# Output of a DFT surrogate for real and hypothetical materials (not first-principles results)

Compound & Space group & Theory & Sunlight absorbed by an opaque piece [%] \\
\hline
KB$_4$TeRh$_6$ & P$\bar{3}$, trigonal & ML-r²SCAN & 51.0 \\